Learned estimates of DFT results for known or invented materials (not simulated directly)

ML-PBEsol run on orthorhombic I1 La7 Ni1 O1 Sn3 [No. 25] finished: estimated band-gap energy = 0.00 eV